Estimated by a model fitted to DFT

| Formula | Symmetry | System | Method | Result |
|---|---|---|---|---|
| wurtzite OZn | P63mc | zinc-site gallium paired with oxygen-site iodine | surrogate HSE | pair binding energy (Ga_Zn (q = +1) + I_O (q = +1) ⇌ (Ga_Zn–I_O) (q = +2), isolated defects minus complex) -0.68 eV |
| monoclinic Ga2O3 | - | gallium-site carbon paired with fluorine in an interstitial position | ML-HSE | pair binding energy (C_Ga (q = +1) + F_i (q = +1) ⇌ (C_Ga–F_i) (q = +2), isolated defects minus complex) 1.01 eV |